These notes report only estimates from a machine-learned model of what the named methods would give, not calculations or measurements. Some random noise has been added.

ML-predicted r2SCAN+rVV10 predicts the interfacial work of separation (both surfaces relaxed, impurity retained by the one that binds it more strongly) for W(110) deposited over Cl at 2/3 monolayer coverage on rock salt-type TiC(001) (remark: this method has passed no lab check, and failed one on pairs that react) to be 0.39 J/m2.
According to ML-predicted r2SCAN, the relaxed separation energy per unit area for Pd(111) bonded to Ta2C(01-12) (anti-CdI2 structure) with P at 5.5 atoms per nm² in between (remark: not checked against measurements) equals about 3.2 J/m2.
For the interfacial work of separation for the Ta(110)/C54-type TiSi2(010) junction incorporating 7.9 atoms of Mg per square nanometre (remark: not checked against measurements), the ML-predicted r2SCAN value is about 2.16 J/m².
Entry for the Se-on-Si substitution in the interfacial region of Li/Si(001) (remark: an idealized interface): ML-predicted r2SCAN bulk-to-interface segregation energy = -4.5 eV.
For the NiAl(110)/tungsten carbide-type MoC(10-10) interface with C impurities at 1.4e15 cm⁻² (remark: not checked against measurements), the ML-predicted r2SCAN relaxed interfacial work of separation is 1.9 J/m2.
The ML-predicted HSE06 value of the pair stabilization energy (energy saved by combining two neutral defects into a neutral complex) for rutile TiO2 containing a vacancy left by a missing Ti atom and a single Pd atom replacing Ti as nearest neighbours is about 0.26 eV.
In the case of the S interstitial and Sn at a site normally held by Ga in adjacent positions in the zinc-blende GaSb lattice, the pair dissociation energy (energy needed to split the neutral pair into isolated neutral defects) from ML-predicted HSE06 is 0.6 eV.
The ML-predicted HSE06 result for the binding energy (cost of moving the two defects far apart, all species neutral) of Cl on the As sublattice immediately neighbouring the Ru interstitial in InGaAs2 is 0.8 eV.
